Surrogate-model predictions

Q: What does surrogate DFT-HSE06 give for a Be<sub>Ga</sub>-Nb<sub>Ga</sub> pair in wurtzite GaN in P6<sub>3</sub>mc?
A: The binding energy (positive if they attract) (between neutral defects) is 2.94 eV.

Q: What does ML-DFT-HSE06 give for an Al<sub>Ga</sub>-Sn<sub>Ga</sub> pair in CuAu-I ordered As<sub>2</sub>GaIn (an ordered alloy)?
A: The binding energy (positive if they attract) (Al_Ga(0) + Sn_Ga(+1) → Al_Ga–Sn_Ga(+1)) is -0.02 eV.

Q: What does ML-predicted DFT-HSE06 give for Nb on Hf's site next to interstitial Hf in monoclinic HfO2 in P21/c?
A: The binding energy (positive if they attract) (Nb_Hf(0) + Hf_i(+1) → Nb_Hf–Hf_i(+1)) is 1.39 eV.

Q: What does ML-estimated DFT-HSE06 give for a Li<sub>Ga</sub>-P<sub>Ga</sub> pair in zinc-blende AsGa?
A: The binding energy (positive if they attract) (Li_Ga(-2) + P_Ga(+2) → Li_Ga–P_Ga(0)) is 1.29 eV.

Q: What does ML-predicted DFT-HSE06 give for F on O's site next to W on Ga's site in InGaZnO4 in P2/m (an ordered alloy)?
A: The binding energy (positive if they attract) (F_O(+1) + W_Ga(+3) → F_O–W_Ga(+4)) is -1.08 eV.

Task: estimate the ML-predicted DFT-HSE06 result for a Te<sub>Ge</sub>-Te<sub>Ge</sub> pair in diamond-cubic Ge.
Answer: binding energy (positive if they attract) (Fermi level at mid-gap) -0.88 eV

Task: estimate the surrogate DFT-HSE06 result for an As<sub>C</sub>-F<sub>i</sub> pair in diamond (C).
Answer: binding energy (positive if they attract) (As_C(+1) + F_i(-1) → As_C–F_i(0)) 0.89 eV

Q: What does ML-predicted DFT-HSE06 give for Re on Sn's site next to Sb on Sn's site in tetragonal rutile SnO2?
A: The binding energy (positive if they attract) (Fermi level at the valence band's top) is -1 eV.

Q: What does ML-DFT-r2SCAN give for diffusion of the Re<sub>Ga</sub>-V<sub>Ga</sub> complex in β-Ga<sub>2</sub>O<sub>3</sub> in C2/m (charge state -1)?
A: The migration barrier is 2.95 eV.

Task: estimate the ML-estimated DFT-HSE06 result for B on In's site next to interstitial F in zinc-blende InP in F-43m.
Answer: binding energy (positive if they attract) (B_In(0) + F_i(+1) → B_In–F_i(+1)) 0.48 eV

Q: What does estimated DFT-HSE06 give for a vanadium substitutional paired with a Na interstitial in diamond cubic Si in Fd-3m (remark: shallow levels aren't counted)?
A: The transition level below conduction band (+1/0) is 0.61 eV.

Q: What does ML-predicted DFT-HSE06 give for Ge on Al's site next to interstitial vanadium (V, which isn't a vacancy) in wurtzite AlN in P63mc?
A: The binding energy (positive if they attract) (Ge_Al(+1) + vanadium_i(+1) → Ge_Al–vanadium_i(+2)) is -0.33 eV.

Q: What does ML-predicted DFT-HSE06 give for Ga on Zr's site next to Ti on Zr's site in ZrSiO4 in I41/amd (remark: shallow levels aren't counted)?
A: The transition level above valence band (0/-1) is 0.73 eV.

Task: estimate the ML-predicted DFT-HSE06 result for a Te<sub>O</sub>-Fe<sub>i</sub> pair in B4 OZn.
Answer: binding energy (positive if they attract) (between neutral defects) 0.16 eV

Task: estimate the ML-DFT-HSE06 result for a S<sub>O</sub>-N<sub>i</sub> pair in monoclinic O<sub>2</sub>Zr in P2<sub>1</sub>/c (remark: shallow levels aren't counted).
Answer: transition level below conduction band (+3/+1) 3.21 eV

Task: estimate the ML-estimated DFT-HSE06 result for a Si<sub>Al</sub>-Si<sub>Al</sub> pair in sapphire (Al<sub>2</sub>O<sub>3</sub>).
Answer: binding energy (positive if they attract) (Si_Al(-1) + Si_Al(-1) → Si_Al–Si_Al(-2)) 1.38 eV